# Machine-learning estimates for real and hypothetical materials

Calculations on As1 Bi1 Ga2 Ni8 Zr4 [Cmm2, No. 35] with ML-r2SCAN yield an interband ε2 (0.75 eV) of 33.4.
Calculations on C16H13BN2 [P21] with ML-r2SCAN+rVV10 and r2SCAN yield a total infrared intensity of 2827 km/mol.
With ML-r2SCAN+rVV10, we obtain for tetragonal ZrSiS(001) on an orthorhombic BaAg₂(011) substrate a contact potential of 2.56 eV.
With ML-r2SCAN+rVV10, we obtain for hexagonal CaAgP(0001) on a triclinic HfZrO₄(001) [baddeleyite (001)] substrate, coincidence cell 2 an interface dipole of -1.15 eV.
With ML-r2SCAN+U, we obtain for O13 Sb1 Ti4 V2 [P-1, No. 2] a hole density of states mass of 8.1 m_e.
With ML-r2SCAN, we obtain for Ag1 Al4 Au3 Ba2 [P-4m2, No. 115] a highest plasma frequency of 4.60 eV.
With ML-r2SCAN+U, we obtain for In1 O7 Ra1 Re4 [P2₁, No. 4] a distance to the next valence band of its spin of 0.015 eV.
With ML-r2SCAN+rVV10, we obtain for Ba6 Ca1 Ce5 [C2/m, No. 12] a rms Fermi velocity of 1.62 ×10⁵ m/s.